{"compound": "Hf₃Au/a-SiO₂ interface", "method": "ML-r2SCAN meta-GGA", "remark": "a learned potential made the glass; this method failed a lab check", "eWF [eV]": 3.8}
{"compound": "cubic lithium selenide", "space_group": "Fm-3m", "method": "ML-r2SCAN meta-GGA", "optical dielectric constant": 4.0}
{"compound": "trigonal Ca₃Ti₂O₇", "space_group": "P-3m1", "method": "ML-r2SCAN meta-GGA", "shear modulus [GPa]": 84}
{"compound": "monoclinic RbH₂PO₃S", "space_group": "Cm", "method": "ML-r2SCAN meta-GGA", "remark": "without LO-TO splitting", "highest optical phonon frequency at Γ [cm^-1]": 2797}